Surrogate-model predictions

Within estimated HSE06, a nearest-neighbor pair of an O interstitial and an extra, interstitial K atom in h-BN (P63/mmc) is found to have a pair binding energy (K_i(+1) + O_i(-2) → K_i–O_i(-1)) of 3.29 eV.
Within ML-estimated HSE06, Hf on Al's site next to Mn on Al's site in wurtzite AlN is found to have a binding energy of the +2 complex of -0.36 eV.
A complex of Mn replacing a Ga atom and a Na atom occupying a Ga site in wurtzite GaN was studied in ML-predicted HSE06, where its binding energy (positive if they attract) (Mn_Ga(+1) + Na_Ga(0) → Mn_Ga–Na_Ga(+1)) equals 1.35 eV.
One Na atom in place of a host Si atom adjacent to P at a site normally held by Si in zinc-blende SiGe (F-43m) (an ordered alloy) was studied in ML-estimated HSE06, where its binding energy evaluated at the valence band's top equals 0.29 eV.
A defect pair of interstitial vanadium and interstitial Cu in alpha-quartz SiO2 was studied in ML-estimated HSE06, where its complex binding energy (> 0 is attractive) for EF = Ev + Eg/2 equals -0.42 eV.
Substitutional S on the O sublattice paired with interstitial F in c-In2O3 was studied in ML-predicted HSE06, where its complex binding energy for total charge +5 equals 2.42 eV.
Within ML-HSE06, the O_Al-C_i complex in theta-Al2O3 is found to have a binding energy at E_F = the conduction band's bottom of 0.56 eV.
Within ML-estimated hybrid DFT (HSE06), a vanadium interstitial defect next to a substitutional Ge dopant in Si is found to have a binding energy E_b for Ge_Si^{0} + vanadium_i^{0} ⇌ (Ge_Si-vanadium_i)^{0} (> 0 is attractive) of 0.03 eV.
A complex of Ni at an interstitial site and Cl at an interstitial site at nearest-neighbour separation in 4H-SiC was studied in ML-HSE06, where its binding energy (positive if they attract) (Fermi level at the valence band's top) equals -0.16 eV.
C on Ga's site next to interstitial H in zinc-blende GaP (F-43m) was studied in ML-predicted HSE06, where its association energy for C_Ga(-1) + H_i(-1) → C_Ga–H_i(-2) equals 1.26 eV.
Within surrogate HSE06, the nearest-neighbour pair of the Mg_Ga substitutional defect and interstitial Cu in β-Ga2O3 is found to have a charge-conserving binding energy for Mg_Ga(0) + Cu_i(+2) → Mg_Ga–Cu_i(+2) of 0.6 eV.
Within estimated HSE06, one Mg atom in place of a host Ge atom with substitutional S on the O site as its nearest neighbour in α-quartz GeO2 is found to have a complex binding energy, Mg_Ge(0) + S_O(0) → Mg_Ge–S_O(0) of 2.74 eV.